Surrogate-model predictions

- cubic Cs2PbCl6(100)/orthorhombic Cd2GeAs4(001) stack: ML-r2SCAN+rVV10 ideal work of separation (W_sep) 0.32 J/m²
- Pb(111) in contact with YB2(10−11) (aluminium diboride type): ML-r2SCAN+rVV10 (remark: this method has passed no lab check, and failed one on pairs that react) separation work 1.59 J/m²